compound  symmetry  system  theory  remark  result
TeCuGeS$_3$  P2$_1$2$_1$2$_1$, orthorhombic  Ge vacancy ($\mathrm{V_{Ge}}$), under the most favorable growth conditions for the defect  ML-r²SCAN with HSE06 band edges  further charges may be stable  ΔH$_f$ (E$_F$ = E$_{VBM}$ + E$_g$/2) 1.64 eV
Cu$_2$CdSnSe$_3$S  Cm, monoclinic  Sb substituting for Sn ($\mathrm{Sb_{Sn}}$), under the most favorable growth conditions for the defect  ML-r²SCAN with HSE06 band edges  further charges may be stable  ΔH$_f$ (E$_F$ = E$_{VBM}$ + E$_g$/2) 0.65 eV
Gd$_2$HfO$_5$  C2/c, monoclinic  Cu at an interstitial site ($\mathrm{Cu_{i}}$), under the most favorable growth conditions for the defect  ML-r²SCAN with HSE06 band edges  further charges may be stable  ΔH$_f$ (E$_F$ = E$_{VBM}$ + E$_g$/2) 2.02 eV
SrBiO$_2$Br  Cmcm, orthorhombic  Li substituting for Sr ($\mathrm{Li_{Sr}}$), under the most favorable growth conditions for the defect  ML-r²SCAN with HSE06 band edges  further charges may be stable  ΔH$_f$ (E$_F$ = E$_{VBM}$ + E$_g$/2) 0.32 eV
PtSiS  P213  Si vacancy, in the growth that favours it most  ML-r²SCAN with HSE06 band edges  further charges may be stable  ΔH$_f$ (E$_F$ = E$_{VBM}$ + E$_g$/2) 2.79 eV
CdZn$_2$Se$_2$S  Cmc2$_1$, orthorhombic  Zn vacancy ($\mathrm{V_{Zn}}$), under the most favorable growth conditions for the defect  ML-r²SCAN+rVV10 with HSE06 band edges  further charges may be stable  ΔH$_f$ (E$_F$ = E$_{VBM}$ + E$_g$/2) 1.40 eV
Ca$_2$PtSnS$_6$  P2$_1$/c, monoclinic  O substituting for S ($\mathrm{O_{S}}$), under the most favorable growth conditions for the defect  ML-r²SCAN with HSE06 band edges  further charges may be stable  ΔH$_f$ (E$_F$ = E$_{VBM}$ + E$_g$/2) 1.14 eV
ordered ZnSe$_{0.75}$S$_{0.25}$  R3m, rhombohedral  Na at an interstitial site ($\mathrm{Na_{i}}$)  an ML model of the study of a defect (r²SCAN, against HSE06's band edges)  further charges may be stable  defect formation enthalpy at mid-gap E$_F$ under the growth conditions most favourable to the defect 0.86 eV
aluminum telluride (Al$_2$Te$_3$)  P6$_1$, hexagonal  I substituting for Te ($\mathrm{I_{Te}}$)  an ML model of the study of a defect (r²SCAN+rVV10, against HSE06's band edges)  further charges may be stable  defect formation enthalpy at mid-gap E$_F$ under the growth conditions most favourable to the defect 0.94 eV
lutetium niobate (LuNbO$_4$)  C2/c, monoclinic  Ti substituting for Nb ($\mathrm{Ti_{Nb}}$)  an ML model of the study of a defect (r²SCAN, against HSE06's band edges, with one trapped carrier's self-interaction removed)  further charges may be stable  defect formation enthalpy at mid-gap E$_F$ under the growth conditions most favourable to the defect -0.51 eV
AcH$_2$I  P$\bar{3}$m1, trigonal  N substituting for H ($\mathrm{N_{H}}$)  an ML model of the study of a defect (r²SCAN+rVV10, against HSE06's band edges)  further charges may be stable  defect formation enthalpy at mid-gap E$_F$ under the growth conditions most favourable to the defect 1.60 eV
ordered MoSe$_{0.5}$S$_{1.5}$  Pm, monoclinic  Se vacancy ($\mathrm{V_{Se}}$), under the most favorable growth conditions for the defect  ML-r²SCAN+rVV10 with HSE06 band edges  further charges may be stable  ΔH$_f$ (E$_F$ = E$_{VBM}$ + E$_g$/2) 1.56 eV
HgZn2Te3  Cc  Li on Hg's site  an ML model of the study of a defect (r²SCAN+rVV10, against HSE06's band edges)  further charges may be stable  defect formation enthalpy at mid-gap E$_F$ under the growth conditions most favourable to the defect -0.04 eV
BBO (BaB$_2$O$_4$)  Pnma, orthorhombic  Ba vacancy ($\mathrm{V_{Ba}}$), under the most favorable growth conditions for the defect  ML-r²SCAN with HSE06 band edges  further charges may be stable  ΔH$_f$ (E$_F$ = E$_{VBM}$ + E$_g$/2) 0.56 eV
barium titanate (BaTiO$_3$)  P4mm, tetragonal  Ga substituting for Ti ($\mathrm{Ga_{Ti}}$)  an ML model of the study of a defect (r²SCAN, against HSE06's band edges, with one trapped carrier's self-interaction removed)  further charges may be stable  defect formation enthalpy at mid-gap E$_F$ under the growth conditions most favourable to the defect -0.03 eV
InSiSe3  P-31m  As on Se's site, in the growth that favours it most  ML-r²SCAN+rVV10 with HSE06 band edges  further charges may be stable  ΔH$_f$ (E$_F$ = E$_{VBM}$ + E$_g$/2) 1.09 eV
Ag$_2$CdSnSeS$_3$  Cm, monoclinic  Bi substituting for Sn ($\mathrm{Bi_{Sn}}$), under the most favorable growth conditions for the defect  ML-r²SCAN+rVV10 with HSE06 band edges  further charges may be stable  ΔH$_f$ (E$_F$ = E$_{VBM}$ + E$_g$/2) 1.15 eV
BiMgVO5  P21/c  Na on Mg's site, in the growth that favours it most  ML-r²SCAN with HSE06 band edges  further charges may be stable  ΔH$_f$ (E$_F$ = E$_{VBM}$ + E$_g$/2) 0.70 eV
NASICON-type RbSn$_2$(PO$_4$)$_3$  -  C substituting for O ($\mathrm{C_{O}}$), under the most favorable growth conditions for the defect  ML-r²SCAN with HSE06 band edges  further charges may be stable  ΔH$_f$ (E$_F$ = E$_{VBM}$ + E$_g$/2) 4.69 eV
ZnWO$_3$F$_2$  Cmcm, orthorhombic  Li substituting for Zn ($\mathrm{Li_{Zn}}$), under the most favorable growth conditions for the defect  ML-r²SCAN with HSE06 band edges  further charges may be stable  ΔH$_f$ (E$_F$ = E$_{VBM}$ + E$_g$/2) 0.67 eV
Ba4Bi2O  I4mm  La on Ba's site, in the growth that favours it most  ML-r²SCAN+rVV10 with HSE06 band edges  further charges may be stable  ΔH$_f$ (E$_F$ = E$_{VBM}$ + E$_g$/2) -0.28 eV
CdZn$_4$Te$_4$Se  Imm2, orthorhombic  Mn substituting for Zn ($\mathrm{Mn_{Zn}}$), under the most favorable growth conditions for the defect  ML-r²SCAN+rVV10 with HSE06 band edges  further charges may be stable  ΔH$_f$ (E$_F$ = E$_{VBM}$ + E$_g$/2) 0.00 eV
Bi6Zn3Fe4O24  P4212  interstitial Sc  an ML model of the study of a defect (r²SCAN, against HSE06's band edges)  further charges may be stable  defect formation enthalpy at mid-gap E$_F$ under the growth conditions most favourable to the defect 0.84 eV
ScInSe$_2$  R3m, rhombohedral  Sn substituting for In ($\mathrm{Sn_{In}}$), under the most favorable growth conditions for the defect  ML-r²SCAN+rVV10 with HSE06 band edges  further charges may be stable  ΔH$_f$ (E$_F$ = E$_{VBM}$ + E$_g$/2) 0.66 eV
K4Rb2Pu3Sc3O18  Pmmm  O vacancy, in the growth that favours it most  ML-r²SCAN with HSE06 band edges  further charges may be stable  ΔH$_f$ (E$_F$ = E$_{VBM}$ + E$_g$/2) 0.16 eV
Ba$_2$TiSe$_4$  Pnma, orthorhombic  N substituting for Se ($\mathrm{N_{Se}}$), under the most favorable growth conditions for the defect  ML-r²SCAN+rVV10 with HSE06 band edges  further charges may be stable  ΔH$_f$ (E$_F$ = E$_{VBM}$ + E$_g$/2) 2.19 eV
dicalcium silicate (Ca$_2$SiO$_4$)  P2$_1$/c, monoclinic  Sn substituting for O ($\mathrm{Sn_{O}}$), under the most favorable growth conditions for the defect  ML-r²SCAN with HSE06 band edges  further charges may be stable  ΔH$_f$ (E$_F$ = E$_{VBM}$ + E$_g$/2) 4.22 eV
AgCd2GaSe4  I-42m  Ni on Ga's site, in the growth that favours it most  ML-r²SCAN+rVV10 with HSE06 band edges  further charges may be stable  ΔH$_f$ (E$_F$ = E$_{VBM}$ + E$_g$/2) 0.95 eV
CaZnO$_2$  Pna2$_1$, orthorhombic  C substituting for O ($\mathrm{C_{O}}$), under the most favorable growth conditions for the defect  ML-r²SCAN with HSE06 band edges  further charges may be stable  ΔH$_f$ (E$_F$ = E$_{VBM}$ + E$_g$/2) 4.36 eV
ordered Al$_{0.5}$Ga$_{0.5}$Sb  P$\bar{4}$m2, tetragonal  Zn substituting for Ga ($\mathrm{Zn_{Ga}}$)  an ML model of the study of a defect (r²SCAN+rVV10, against HSE06's band edges)  further charges may be stable  defect formation enthalpy at mid-gap E$_F$ under the growth conditions most favourable to the defect -0.07 eV
LiCaYMgS$_4$  P2/m, monoclinic  B at an interstitial site ($\mathrm{B_{i}}$), under the most favorable growth conditions for the defect  ML-r²SCAN+rVV10 with HSE06 band edges  further charges may be stable  ΔH$_f$ (E$_F$ = E$_{VBM}$ + E$_g$/2) 2.88 eV
InSbS  C2/m, monoclinic  Br substituting for S ($\mathrm{Br_{S}}$), under the most favorable growth conditions for the defect  ML-r²SCAN+rVV10 with HSE06 band edges  further charges may be stable  ΔH$_f$ (E$_F$ = E$_{VBM}$ + E$_g$/2) 0.67 eV